Values estimated by a neural network for known or invented materials

Formula; Space group; Method; CIE L*
Zr4TaCoCu2Ir2; Pn-3, #201; ML-r2SCAN; 78
ordered In0.75Al0.25Co3; P4/mmm, #123; ML-r2SCAN; 82
Fe5NiIn4; P4/mmm; ML-r2SCAN; 76
Sc3Pd12Sb; P4/mmm, #123; ML-r2SCAN; 80
La3RhAl3Ge2; P-62m; ML-r2SCAN; 77
Hf3AgSn3; C2/m, #12; ML-r2SCAN; 75
La2Pt5Ga; Cm; ML-r2SCAN; 77
ThZrSnC; P-6m2, #187; ML-r2SCAN; 76